Calculated results with some random noise added

Formula & Symmetry & Case & Theory & +2/+1 level, VBM-referenced [eV] \\
\hline
quartz (SiO2) & P3221 & C_Si-K_i pair & approximate HSE06 & 0.67 \\